Machine-learning estimates, not calculations

Q: What does estimated r2SCAN meta-GGA give for diffusion of interstitial tungsten in YF₃ (Pnma, No. 62) (orthorhombic, neutral)?
A: The migration barrier is 1.18 eV.

Q: What does ML-estimated HSE06 hybrid DFT give for indium incorporated on the hafnium sublattice complexed with potassium incorporated on the hafnium sublattice in HfO₂ (Pca2₁, No. 29)?
A: The binding energy of the complex (energy released on pairing) for n-type limit, EF = Ec is -0.31 eV.

Task: estimate the ML-predicted HSE06 hybrid DFT result for rhenium incorporated on the silicon sublattice complexed with tin incorporated on the silicon sublattice in quartz (SiO₂) (P3₂21, No. 154) (remark: shallow levels aren't counted).
Answer: transition level ε(1-/2-) measured from the VBM 7.15 eV

Task: estimate the ML-r2SCAN meta-GGA result for diffusion of silicon-site tantalum via silicon vacancies in CoSi₂ (Fm3̄m, No. 225) (fluorite-type).
Answer: migration barrier 2.11 eV

Task: estimate the ML-estimated HSE06 hybrid DFT result for sulfur incorporated on the nitrogen sublattice complexed with iron in an interstitial position in wurtzite AlN (remark: shallow levels aren't counted).
Answer: transition level ε(3+/2+) measured down from the CBM 4.98 eV

Task: estimate the ML-predicted HSE06 hybrid DFT result for zinc incorporated on the gallium sublattice complexed with interstitial oxygen in β-Ga₂O₃ (C2/m, No. 12).
Answer: binding energy of the complex (energy released on pairing) for Zn_Ga⁰ + Oᵢ¹⁺ → (Zn_Ga–Oᵢ)¹⁺ 0.64 eV

Q: What does ML-r2SCAN meta-GGA give for diffusion of interstitial cobalt in Ge (Fd3̄m, No. 227) (diamond-cubic, +2 charge state)?
A: The migration barrier is 0.38 eV.

Q: What does ML-predicted r2SCAN meta-GGA give for diffusion of carbon-site sulfur via carbon vacancies in SiC (P6₃mc, No. 186) (4H, +1 charge state)?
A: The migration barrier is 4.25 eV.

Task: estimate the ML-predicted r2SCAN meta-GGA result for Hf migration by the interstitial mechanism in ZnS (F-43m) (zinc-blende, charge +1).
Answer: migration barrier 1.15 eV

Q: What does surrogate HSE06 hybrid DFT give for interstitial Cu next to interstitial Mn in h-BN (P63/mmc)?
A: The binding energy of the complex (energy released on pairing) for EF = Ev + Eg/2 is 0.21 eV.

Q: What does ML-HSE06 hybrid DFT give for aluminum incorporated on the silicon sublattice complexed with phosphorus incorporated on the nitrogen sublattice in Si₂N₂O (Cmc2₁, No. 36)?
A: The binding energy of the complex (energy released on pairing) for n-type limit, EF = Ec is -0.83 eV.

Task: estimate the ML-HSE06 hybrid DFT result for hydrogen in an interstitial position complexed with sodium in an interstitial position in alpha-Al₂O₃ (R3̄c, No. 167) (remark: shallow levels aren't counted).
Answer: transition level ε(2+/0) measured from the VBM 4.94 eV